crystal; method; remark; hole barrier from the first layer into the second [eV]
BiInO3/NaTaO3 interface, (001) orientation, at the in-plane lattice constant of SrTiO3; an ML model of a dielectric-dependent hybrid + SOC; this method failed a lab check; 1.10
SrSnO3/SrTiO3 interface, (001) orientation, at the in-plane lattice constant of KNbO3; an ML model of a dielectric-dependent hybrid + SOC; this method failed a lab check; -1.01
Ca0.5Pb0.5Hf0.5Ti0.5O3/PbSnO3 interface, (001) orientation, at the in-plane lattice constant of BiScO3; an ML model of a dielectric-dependent hybrid + SOC; this method failed a lab check; 0.57
KTaO3/SrSnO3 interface, (001) orientation, at the in-plane lattice constant of SrTiO3; an ML model of a dielectric-dependent hybrid + SOC; this method failed a lab check; 0.40
PbZr0.75Sn0.25O3/KTa0.75Nb0.25O3 interface, (001) orientation, at the in-plane lattice constant of La0.5Bi0.5ScO3; an ML model of a dielectric-dependent hybrid + SOC; this method failed a lab check; 0.73
β-In0.25Ga1.75O3/β-Al1.5Ga0.5O3 interface, (001) orientation, at the in-plane lattice constant of β-Ga2S3; an ML model of a dielectric-dependent hybrid + SOC; this method failed a lab check; 0.35
PbSnO3/AgNbO3 on LaScO3(001); an ML model of a dielectric-dependent hybrid + SOC; this method failed a lab check; -0.26
BaHf0.5Sn0.5O3/BaSnO3 on PbSnO3(001); an ML model of a dielectric-dependent hybrid + SOC; this method failed a lab check; 0.06
KNbO3/SrZr0.5Sn0.5O3 interface, (001) orientation, at the in-plane lattice constant of CaZr0.75Ti0.25O3; an ML model of a dielectric-dependent hybrid + SOC; this method failed a lab check; 0.69
SrZr0.5Ti0.5O3/BiInO3 interface, (001) orientation, at the in-plane lattice constant of LaScO3; an ML model of a dielectric-dependent hybrid + SOC; this method failed a lab check; -0.94
LaGa0.25In0.75O3/LaAl0.5Sc0.5O3 interface, (001) orientation, at the in-plane lattice constant of KTa0.75Nb0.25O3; an ML model of a dielectric-dependent hybrid + SOC; this method failed a lab check; 0.20
SrHf0.5Ge0.5O3/YScO3 interface, (001) orientation, at the in-plane lattice constant of KNbO3; an ML model of a dielectric-dependent hybrid + SOC; this method failed a lab check; -0.50
Ba0.5Pb0.5ZrO3/CaSn0.5Ge0.5O3 interface, (001) orientation, at the in-plane lattice constant of SrTiO3; an ML model of a dielectric-dependent hybrid + SOC; this method failed a lab check; 1.34
β-Al0.5In0.5GaO3/β-Al1.25Ga0.75O3 on β-Al0.5Ga1.5O3(001); an ML model of a dielectric-dependent hybrid + SOC; this method failed a lab check; 0.51
KTa0.25Nb0.75O3/CaSnO3 on KTaO3(001); an ML model of a dielectric-dependent hybrid + SOC; this method failed a lab check; 0.76
β-AlGaO3/β-Al0.75Ga1.25O3 interface, (001) orientation, at the in-plane lattice constant of β-Al0.5In0.5GaO3; an ML model of a dielectric-dependent hybrid + SOC; this method failed a lab check; -0.04
β-In0.25Ga1.75O3/β-Al1.25In0.5Ga0.25O3 on β-Al0.75Ga1.25O3(001); an ML model of a dielectric-dependent hybrid + SOC; this method failed a lab check; 0.09
SrSn0.75Ti0.25O3/Sr0.5Pb0.5HfO3 interface, (001) orientation, at the in-plane lattice constant of SrTiO3; an ML model of a dielectric-dependent hybrid + SOC; this method failed a lab check; -1.31
Ba0.5Ca0.5Hf0.25Ti0.75O3/K0.5Na0.5TaO3 interface, (001) orientation, at the in-plane lattice constant of Ca0.5Pb0.5Zr0.75Ti0.25O3; an ML model of a dielectric-dependent hybrid + SOC; this method failed a lab check; 0.12
Ba0.5Ca0.5Hf0.25Sn0.75O3/YAlO3 interface, (001) orientation, at the in-plane lattice constant of KSbO3; an ML model of a dielectric-dependent hybrid + SOC; this method failed a lab check; -0.57
La0.5Bi0.5ScO3/BaSn0.75Ge0.25O3 interface, (001) orientation, at the in-plane lattice constant of BaSn0.75Ge0.25O3; an ML model of a dielectric-dependent hybrid + SOC; this method failed a lab check; 1.19
β-Al1.5Ga0.5O3/β-AlSc0.25Ga0.75O3 interface, (010) orientation, at the in-plane lattice constant of β-In2O3; an ML model of a dielectric-dependent hybrid + SOC; this method failed a lab check; -0.09
β-Al1.5Ga0.5O3/β-Al0.75In0.5Ga0.75O3 interface, (−201) orientation, at the in-plane lattice constant of β-Al0.25Ga1.75O3; an ML model of a dielectric-dependent hybrid + SOC; this method failed a lab check; -0.68
Ba0.5Sr0.5Zr0.25Sn0.75O3/LaAl0.5Y0.5O3 interface, (001) orientation, at the in-plane lattice constant of PrScO3; an ML model of a dielectric-dependent hybrid + SOC; this method failed a lab check; -0.61
Ba0.5Ca0.5TiO3/BaSnO3 on KTa0.75Nb0.25O3(001); an ML model of a dielectric-dependent hybrid + SOC; this method failed a lab check; 0.78
NaTaO3/LaAl0.75Y0.25O3 on AgNbO3(001); an ML model of a dielectric-dependent hybrid + SOC; this method failed a lab check; -0.21
BaHf0.5Ti0.5O3/SrZr0.5Hf0.5O3 interface, (001) orientation, at the in-plane lattice constant of Ba0.5Ca0.5HfO3; an ML model of a dielectric-dependent hybrid + SOC; this method failed a lab check; 0.49
Ba0.5Ca0.5TiO3/Ba0.5Sr0.5Zr0.25Sn0.75O3 interface, (001) orientation, at the in-plane lattice constant of SrTiO3; an ML model of a dielectric-dependent hybrid + SOC; this method failed a lab check; 0.90
SrSnO3/La0.5Y0.5LuO3 interface, (001) orientation, at the in-plane lattice constant of Ba0.5Pb0.5SnO3; an ML model of a dielectric-dependent hybrid + SOC; this method failed a lab check; -1.05
Ba0.5Sr0.5Hf0.75Ti0.25O3/KTaO3 interface, (001) orientation, at the in-plane lattice constant of SrZrO3; an ML model of a dielectric-dependent hybrid + SOC; this method failed a lab check; -0.26
SrSnO3/AgTaO3 interface, (001) orientation, at the in-plane lattice constant of LSAT; an ML model of a dielectric-dependent hybrid + SOC; this method failed a lab check; -1.37
La0.5Bi0.5ScO3/BaTiO3 interface, (001) orientation, at the in-plane lattice constant of LaInO3; an ML model of a dielectric-dependent hybrid + SOC; this method failed a lab check; 0.40